crystal  symmetry  system  functional  remark  result
Ba2Mg2Fe6Sn4Rh13  P3m1  -  ML-DFT-r2SCAN  -  plasma frequency ωp 2.96 eV
C13H11BrO5  P-1  interstitial C  ML-r²SCAN with HSE06 band edges  further charges may be stable  (+/0) level relative to the valence band maximum 1.28 eV
TiNb5Mn6 (011)  No. 71  -  ML-DFT-r2SCAN  -  work function φ 3.76 eV
Li2Mn5Al3  No. 166  -  ML-DFT-r2SCAN  -  elastic shear modulus 52 GPa
SrCuMn2O5  P2/c  -  ML-r²SCAN+U  -  hole effective mass mh* 5.3 m_e
BaGeTeO6  No. 149  point defect K_Ba  ML-r²SCAN with HSE06 band edges  further charges may be stable  (0/-) level relative to the valence band maximum 1.28 eV
In5B5As4P6  Fmm2  P vacancy, in the growth that favours it most  ML-r²SCAN+rVV10 with HSE06 band edges  further charges may be stable  ΔHf (EF = E_VBM + Eg/2) 2.24 eV
VReTe2S12  P21  -  ML-DFT-HSE06  -  estimated band gap 1.65 eV